According to ML-r²SCAN+U shifted to the HSE06 gap, MnSr2O4 (P6mm) has an efficiency of an ideal solar cell 0.5 μm thick by direct absorption of 0.9 %.